{"compound": "HfFePO₆", "space_group": "P3̄1c", "method": "ML-r²SCAN+U", "pressure coefficient of the band gap dE_g/dP [meV/GPa]": 20}